Surrogate-model predictions

Task: estimate the ML-predicted HSE06 result for Al on Ge's site next to interstitial Co in rutile GeO2 (P42/mnm) (remark: shallow levels aren't counted).
Answer: (0/+) charge transition level above the VBM 2.87 eV